Estimates for ideal, clean interfaces

formula  method  work of separation [J/m²]
tetragonal yttrium disilicide (101) covered by anti-ThCr2Si2-type Gd₂BiO₂ (001)  ML-predicted r2SCAN+rVV10  2